Estimates from a network trained on simulations for real and hypothetical materials (not simulated directly):

Calculations on NiPd2Pt2 (P4/mmm) with ML-r2SCAN yield a plasma frequency ωp of 6.60 eV.
Calculations on U3Co3Sb4 (I-43d) with ML-r2SCAN yield a plasma frequency ωp of 1.05 eV.